Rough figures, taken from calculations and perturbed at random

Te migration by the vacancy mechanism in Si [Fd-3m] (diamond-cubic, on Si's site, paired with a vacancy of Si, charge 0, unpaired electrons: 2) was studied in approximate r2SCAN (remark: If the spin changes on the way, to 0 unpaired electrons, the barrier in r2SCAN could be as low as 1.95 eV; If the spin changes on the way, to 0 unpaired electrons, the barrier in HSE06 could be as low as 1.97 eV), where its migration energy (Em) for three-dimensional transport equals 2.35 eV.
Within approximate HSE06, Sr on Hf's site next to Y on Zr's site in HfZrO4 [Pc] (an ordered alloy) (remark: the host may rearrange around Sr_Hf–Y_Zr(0)) is found to have an E(0/-1) - E_VBM of 0.67 eV.
Within approximate HSE06, V_O-V_Si in hafnon (HfSiO4) (remark: the host may rearrange around v_O–v_Si(+1); v_O–v_Si can rearrange into a lower defect) is found to have an E(+1/-2) - E_VBM of 3.06 eV.
S_O-Zr_Ga in β-Ga2O3 was studied in approximate HSE06, where its E_bind (positive if bound) for Fermi level at the conduction band minimum equals -0.43 eV.
Within approximate HSE06, F_O-Zn_In in bixbyite In2O3 [No. 206] is found to have an E(+1/0) - E_VBM of 0.01 eV.
Within approximate HSE06, P on Si's site next to P on Si's site in α-quartz SiO2 [P3221] (remark: the host may rearrange around P_Si–P_Si(-2)) is found to have an E_bind (positive if bound) for Fermi level at the conduction band minimum of 0.82 eV.
Within approximate r2SCAN, Ge_i diffusion in rhombohedral LaAlO3 [No. 167] (charge state +4) is found to have a migration energy barrier along the [1 2 -1] direction of 1.44 eV.
Zn migration by the interstitial mechanism in Sc2O3 [Ia-3] (bixbyite, charge +2) was studied in approximate r2SCAN, where its migration energy (Em) for three-dimensional transport equals 0.5 eV.
Within approximate HSE06, O_F-O_F in α-CaF2 is found to have an E_bind (positive if bound) for neutral pair from neutral constituents of 1.41 eV.
Vacancy-mediated Re diffusion on the Au sublattice in fcc Au [No. 225] was studied in approximate r2SCAN, where its migration energy (Em) for three-dimensional transport equals 0.8 eV.
Within approximate HSE06, Ag on Zn's site next to Cl on O's site in wurtzite ZnO [P63mc] is found to have an E(+1/0) - E_VBM of 0.39 eV.
F_O-V_Al in theta-Al2O3 was studied in approximate HSE06 (remark: v_Al(-3) may not be converged), where its E_bind (positive if bound) for Fermi level in the middle of the gap equals 2.95 eV.
Within approximate HSE06, La_Zr-N_O in monoclinic ZrO2 is found to have an E(+3/+1) - E_VBM of 2.11 eV.
Within approximate HSE06, C_As-Si_As in zinc-blende BAs is found to have an E_bind (positive if bound) for neutral pair from neutral constituents of -0.23 eV.
Al on Y's site next to interstitial H in cubic Y2O3 [Ia-3] was studied in approximate HSE06, where its E(+2/+1) - E_VBM equals 0.75 eV.
W_Hf in polar orthorhombic HfO2 [No. 29] was studied in approximate HSE06, where its E(-1/-3) - E_VBM equals 5.14 eV.